README: all listed values are machine-learned estimates of what the stated method would give and should not be cited as calculations or measurements. Some random noise has been added.

Method: surrogate DFT-HSE06; property: binding energy (positive if they attract) (between neutral defects); structure: P replacing C neighboring vanadium replacing Si in 4H-silicon carbide; value: 1.37 eV.
Estimated complex binding energy for neutral pair from neutral constituents (positive = bound) for a sodium–copper defect pair (NaSr–CuTi) in antiferrodistortive SrTiO3 (surrogate DFT-HSE06): about -0.28 eV.
Density functional theory with surrogate DFT-HSE06 puts the binding energy (neutral pair from neutral constituents, positive if bound) for the lanthanum-fluorine pair (La_{In}–F_{P}) in ZB InP at 1.4 eV.
Surrogate DFT-HSE06 predicts the E_bind (neutral defects, positive = bound) for N on As's site next to Sb on Ga's site in CuAu-I ordered InGaAs2 (P-4m2, an ordered alloy) to be about 1.28 eV.
The binding energy E_b (energy cost of separating the pair) for neutral defects for a vacancy of Hf next to Pt on Hf's site in HfZrO4 (Pc, an ordered alloy), according to surrogate DFT-HSE06, is 0.25 eV.
Applied to the B_Si-Te_O associate in sinoite (Si2N2O), surrogate DFT-HSE06 gives the binding energy for neutral pair from neutral constituents (energy cost of separating the pair) as 2.1 eV.
Result for monolayer WS2 containing a vacant W site and one P atom in place of a host W atom as nearest neighbours, surrogate DFT-HSE06 level, binding energy (separated minus paired, all defects neutral): 1.3 eV.
Note that the surrogate DFT-HSE06 binding energy of the complex (positive means attraction) for neutral pair from neutral constituents for a nickel substitutional on copper complexed with a lithium interstitial defect (Ni_Cu–Li_i) in cuprite cuprous oxide is about 1.05 eV.
The pairing energy (isolated defects minus complex) for neutral defects for Clᵢ-Ba_Mg in MgO (magnesia), according to surrogate DFT-HSE06, is 1.2 eV.
Within surrogate DFT-HSE06, the binding energy Eb (neutral pair from neutral constituents, positive means attraction) for the B–F complex (B_i–F_O) in HfZrO4 (HZO) (No. 7, an ordered alloy) comes to -0.9 eV.
